Machine-learning estimates, not calculations

| compound | space group | system | functional | remark | result |
|---|---|---|---|---|---|
| α-quartz GeO$_{2}$ | - | pair made of a Cd substitutional on Ge and a Mn interstitial (Cd$_{\mathrm{Ge}}$–Mn$_{\mathrm{i}}$) | surrogate hybrid DFT (HSE06) | shallow levels aren't counted | donor level (0/1+) above E$_{v}$ 1.81 eV |
| wurtzite BeO | P6$_{3}$mc | pair made of an Y substitutional on Be and a Co interstitial (Y$_{\mathrm{Be}}$–Co$_{\mathrm{i}}$) | ML-estimated hybrid DFT (HSE06) | shallow levels aren't counted | transition level (3+/4+) above E$_{v}$ 0.42 eV |